Estimated by a model fitted to DFT

compound  system  method  result
4H-silicon carbide  complex of the nickel interstitial and a phosphorus substitutional on silicon  surrogate HSE06  binding energy (positive if they attract) (P_Si(+1) + Ni_i(0) → P_Si–Ni_i(+1)) 0.13 eV
m-hafnia  complex of an oxygen interstitial and the potassium interstitial  ML-predicted HSE06  binding energy (positive if they attract) (Fermi level at the conduction band's bottom) 0.67 eV